Surrogate-model predictions

We ran ML-HSE06 on Al on Ge's site next to Li on Ge's site in diamond-cubic Ge (remark: shallow levels aren't counted) and found that its thermodynamic charge transition level (0/-1) from the valence band is 0.05 eV.
When B on La's site next to interstitial H in hexagonal La2O3 is calculated with ML-estimated HSE06, the energy gain upon B_La(0) + H_i(-1) → B_La–H_i(-1) is 0.93 eV.
We ran surrogate HSE06 on vacancy-mediated Fe_Al (V_Al partner) carrying total charge -4 in Al2O3 (θ-phase) and found that its migration barrier is 2.43 eV.
We ran ML-predicted HSE06 on K on Ga's site next to Mg on Ga's site in monoclinic Ga2O3 (remark: shallow levels aren't counted) and found that its -1/-2 level, VBM-referenced is 1.91 eV.
When a complex of Te on the O site and a Cu vacancy in cuprite Cu2O is calculated with surrogate HSE06, the binding energy when E_F lies at mid-gap is 1.67 eV.
We ran ML-estimated HSE06 on a nearest-neighbor pair of interstitial Fe and an Al atom occupying a Zr site in baddeleyite (ZrO2) (remark: shallow levels aren't counted) and found that its energy of the +1/0 transition above the valence band top is 2.68 eV.
We ran estimated HSE06 on a nearest-neighbor pair of Zn on the Ga site and Lu substituting for Ga in zinc-blende GaSb (F-43m) and found that its pair binding energy at total charge -1 is 0.01 eV.
When the first-neighbour pair formed by Zn occupying one Ge site and Ca on the Ge sublattice in alpha-quartz GeO2 (P3121) is calculated with surrogate HSE06, the charge-conserving binding energy for Ca_Ge(+2) + Zn_Ge(0) → Ca_Ge–Zn_Ge(+2) is 2.2 eV.
We ran ML-HSE06 on a complex of a single As atom replacing C and Sb occupying one C site at nearest-neighbour separation in cubic diamond (C) (remark: shallow levels aren't counted) and found that its transition level above valence band (+2/+1) is 3.24 eV.
We ran ML-r2SCAN on the interstitial Ni atom, q = +2 in 3C-SiC and found that its migration barrier is 2.83 eV.
We ran surrogate HSE06 on a nearest-neighbor pair of a N interstitial and Na on the Hf site in HfZrO4 (Pc) (an ordered alloy) and found that its association energy for Na_Hf(-1) + N_i(+2) → Na_Hf–N_i(+1) is 2.28 eV.
When a Lu_Zn substitution paired with a Se_O substitution in wurtzite ZnO is calculated with ML-HSE06, the binding energy of the neutral pair is -0.15 eV.
We ran estimated HSE06 on Se on Si's site next to interstitial Cu in silicon and found that its binding energy (positive if they attract) (Fermi level at the valence band's top) is -0.68 eV.
When Ga substituting for Sc immediately neighbouring Sb at a site normally held by Sc in cubic Sc2O3 is calculated with ML-estimated HSE06 (remark: shallow levels aren't counted), the position of the -2/-4 level above the VBM is 5.62 eV.
When a nearest-neighbor pair of N substituting for O and Lu on the Hf site in baddeleyite-type HfO2 is calculated with ML-HSE06 (remark: shallow levels aren't counted), the ε(+2/+1) referenced to the valence band edge is 1.53 eV.
We ran surrogate HSE06 on an interstitial Be atom with Si on the O sublattice as its nearest neighbour in rutile TiO2 and found that its binding energy of the neutral pair is 1.03 eV.
We ran estimated r2SCAN on Si(i) in the +4 charge state in CaF2 (fluorite-type) and found that its energy barrier for diffusion (excluding formation) is 2.33 eV.
When an extra Na atom between lattice sites and Zn on the In sublattice side by side in bixbyite In2O3 is calculated with ML-HSE06 (remark: shallow levels aren't counted), the distance of the +1/0 level below the conduction band is 2.17 eV.
When Ag occupying one W site paired with Cl substituting for Se at nearest-neighbour distance in bulk 2H-WSe2 is calculated with ML-predicted HSE06, the complex binding energy with E_F at the conduction band's bottom is 1.64 eV.
When Cl on As's site next to interstitial H in zinc-blende AlAs is calculated with ML-estimated HSE06 (remark: shallow levels aren't counted), the location of ε(+3/+1) above the valence band edge is 0.01 eV.
We ran surrogate r2SCAN on C_int [-2] in MgO (Fm-3m) (rock-salt) and found that its kinetic barrier to long-range diffusion is 2.13 eV.
When the interstitial La atom in the +3 charge state in GaP (zinc-blende) is calculated with estimated HSE06, the migration energy is 1.57 eV.
When Cu on Ga's site next to Mg on Ga's site in cubic GaAs is calculated with estimated HSE06, the pair binding energy for a Fermi level at mid-gap is -0.36 eV.
We ran ML-predicted r2SCAN on Ru_C–V_C pair in TiC (rock-salt) and found that its migration barrier is 4.78 eV.